crystal  space group  system  method  remark  result
monoclinic Ge(SeO3)2  P21/c, #14  Ge vacancy (V_Ge), under the most favorable growth conditions for the defect  ML-r2SCAN with HSE06 band edges  further charges may be stable  formation energy with the Fermi level at midgap 5.1 eV
monoclinic Pd29Mn3Ge4  Cm, #8  (001) surface plane  ML-RPBE  -  RPBE-calculated adsorption energy E_ads for OH 0.5 eV
rhombohedral KLaO2(0001) grown on rhombohedral Sb2Te2Se(0001)  -  -  ML-r2SCAN+rVV10 with HSE06 band edges  -  band offset VBM(KLaO2) − VBM(Sb2Te2Se) -0.1 eV
α-Al(100)/tetragonal LiOH(001) Schottky contact  -  -  ML-r2SCAN+rVV10 with HSE06 band edges  this method failed a lab check  electron injection barrier 3.9 eV